ML-r2SCAN with HSE06 band edges predicts that interstitial P in La2Ag2O2TeSe [P4mm] (in the growth that favours it most) (remark: further charges may be stable) has a formation energy with Fermi level in mid gap of 3.30 eV.

ML-DFT (PBEsol) gives Mg8U4IrAu7 [I4mm] a phonon-limited resistivity at 300 K of 63 μΩ cm.

ML-DFT (r2SCAN) gives Tb3CoGaS7 [P6_3, No. 173] (remark: 4f levels left out) a predicted band gap of 0.64 eV.

ML-DFT (r2SCAN) predicts that an amorphous SiO2–HfO2 dielectric stack incorporating a layer of Hg–Yb–O with cation fractions of 50% Hg and 50% Yb (remark: a learned potential made the glass; this method failed a lab check; the HfO2 is largely crystalline) has a threshold shift of -0.601 V.